# Properties predicted by machine learning for real and hypothetical materials

[ML-r2SCAN] Cu3Mg on amorphous SiO2 (remark: a learned potential made the glass): unrelaxed W_sep = 1.12 J/m²
[ML-RPBE] Mg-Zr-Zn compound MgZr3Zn4 [#139], (001)-oriented surface: hydrogen adsorption energy calculated with the RPBE functional = -0.47 eV